Estimated by a model fitted to DFT

With ML-estimated HSE06, we obtain for one Be atom in place of a host Si atom next to an extra Cl atom between lattice sites in 4H-SiC a binding energy for all-neutral constituents of 5.05 eV.